Compound & Space group & Theory & Modulus of rigidity (G) [GPa] \\
\hline
Gd7Cu16MgO32 & P1 & ML-r2SCAN+U & 67 \\
Fe$_3$Hf$_4$Si$_4$N & #2 & ML-DFT (r2SCAN) & 110 \\
Ca$_4$O$_3$ & #129 & ML-DFT (r2SCAN) & 57 \\
Sn$_3$Ti$_7$H$_2$ & #65 & ML-DFT-PBEsol & 47.9 \\
MnV2O6 & C2/m & ML-r2SCAN+rVV10 & 49 \\
ZrScN$_2$ & #65 & ML-DFT (r2SCAN) & 176 \\
Ca2Y2O5 & Cmcm & ML-DFT (r2SCAN) & 61 \\
AuAlNb & #44 & ML-DFT (r2SCAN) & 74 \\
V$_2$Sc$_4$Mg$_4$Gd$_2$Sr$_3$ & #162 & ML-DFT (r2SCAN) & 18.0 \\
NHf2Se4 & I4/mmm & ML-DFT (r2SCAN) & 31.9 \\
VOHF & #160 & ML-r2SCAN+rVV10 & 25.0 \\
GaRuGe$_2$ & #63 & ML-DFT (r2SCAN) & 70 \\